Sr2Si2O5(OK)2·K2O (Fdd2) by ML-HSE06 hybrid DFT => estimated band gap 5.50 eV
cubic LuPd(110) on top of orthorhombic CaZrO3(001) by ML-r2SCAN+rVV10 (remark: this method failed a lab check) => work of separation 1.92 J/m²
TiN(001)/fluorite-structured SrF2(111) interface by ML-r2SCAN+rVV10 with HSE06 band edges => electron barrier 1.77 eV
CrRhPt2 (P3m1) by ML-r2SCAN meta-GGA => formation energy -0.22 eV/atom
BaSrMgBi2 (Cmc21) by ML-r2SCAN+rVV10 (remark: without LO-TO splitting) => highest zone-center phonon frequency 225 cm-1
BaTiGeO5 (C2/c) by ML-r2SCAN meta-GGA => mean electron effective mass 1.38 m_e
monolayer MoS2 on NiSi2(110) by ML-r2SCAN+rVV10 with HSE06 band edges (remark: this method failed a lab check) => electron barrier 0.73 eV
Sr2WO4S (P21/c) by ML-r2SCAN meta-GGA => hole mass 1.77 m_e
TlCaF3 (R3m), temperature: 300 by ML-r2SCAN meta-GGA => mean lattice thermal conductivity with one isotope of each element at 300 K by the Boltzmann equation in r2SCAN 1.18 W/(m K)
Cd3Si2SnAsP17 (C2), temperature: 300 by ML-r2SCAN+rVV10 => mean lattice thermal conductivity with one isotope of each element at 300 K by the Boltzmann equation in r2SCAN 4.1 W/(m K)
Fe4Co3(130) (C2/m) by ML-r2SCAN meta-GGA => surface energy 2.78 J/m2
SiO2-Al2O3-SrO glass (22.5 mol% SrO and 18.3 mol% Al2O3, balance SiO2) by an ML model of a learned potential => density 2.85 g/cm³
K3CaCeNpF14 (C2/m) by ML-r2SCAN meta-GGA => shear modulus 18.9 GPa
C20H28N2O4 (P-1), point defect V_H by ML-r2SCAN with HSE06 band edges (remark: further charges may be stable) => transition level above valence band (0/-1) 2.92 eV
SrLaErCuAg8(001) (P1) by ML-r2SCAN meta-GGA => work function 3.30 eV
monoclinic MgGeO3(010) on top of monoclinic LuNbO4(110) by ML-r2SCAN+rVV10 (remark: this method failed a lab check) => work of separation 1.32 J/m²
Sr4Se3S (R3m), (11-20) surface by ML-r2SCAN meta-GGA => ionization energy 4.81 eV
Al8Co2B4Sb2O23 (P42/m) by ML-r2SCAN+U and PBEsol+U => static dielectric constant 11.1
1L-WSi2N4 in contact with Ru(0001) by ML-r2SCAN+rVV10 with HSE06 band edges (remark: this method failed a lab check) => electron barrier 0.99 eV
AgBiNiF6 (P-31c) by ML-r2SCAN+U => hole mass 8.5 m_e
Al3Tl3Si2GeO12 (Pm) by ML-r2SCAN meta-GGA (remark: without LO-TO splitting) => highest zone-center phonon frequency 1095 cm-1
Ca6Al2Ga7IrO22 (P-1) by ML-r2SCAN meta-GGA => formation energy -2.53 eV/atom
GdAgZr2O6(111) (Pmc21) by ML-r2SCAN meta-GGA => surface energy 1.25 J/m2
NiGe(LuO3)2 (R-3) by ML-r2SCAN+U => mean electron effective mass 4.5 m_e
Si0.61B0.39O0.72N0.72 glass by ML-r2SCAN+rVV10 (remark: a learned potential made the glass) => density 2.39 g/cm³
Ni5Fe(PO4)6 (R3) by ML-r2SCAN+U => hole mass 11.5 m_e
Ca2CoZn10 (Pbam) by ML-r2SCAN meta-GGA => estimated band gap 0.00 eV
IrCu3(112) (Cmcm) by ML-r2SCAN meta-GGA => work function 4.99 eV
AcAgO2 (R-3m) by ML-r2SCAN+rVV10 => estimated band gap 2.88 eV
Sm2GdBiO6 (I-4) by ML-r2SCAN meta-GGA (remark: without LO-TO splitting) => highest zone-center phonon frequency 539 cm-1
CaNiF6 (R-3m), point defect Li_Ca, defect formation energy minimized over growth conditions by ML-r2SCAN with HSE06 band edges (remark: further charges may be stable) => formation energy with Fermi level in mid gap 1.95 eV
HfO2-Lu2O3-SiO2 glass (22 mol% Lu2O3 and 12.2 mol% SiO2, balance HfO2) by ML-r2SCAN+rVV10 (remark: a learned potential made the glass) => formation energy -3.68 eV/atom